# Machine-learning estimates for known or invented materials (not first-principles results)

When the CaAu5/SiGe (110) interface is calculated with ML-r²SCAN, the interface energy is 0.34 J/m².